Compound  Space group  Functional  Hole effective mass [mₑ]
MgInSiS4  I-4  ML-r2SCAN meta-GGA  5.0